Estimated by a model fitted to DFT

compound  system  functional  binding energy of the complex formed via Ag_Ge(-3) + Zn_Ge(-2) → Ag_Ge–Zn_Ge(-5) [eV]
quartz-type GeO2  Ag_Ge-Zn_Ge pair  ML-HSE06  -2.57